Formula & Space group & Theory & Estimated minimum direct energy gap [eV] \\
\hline
Y4Ba4K8Se11SI3Cl & P21/m, #11 & ML-hybrid DFT (HSE06) & 2.89 \\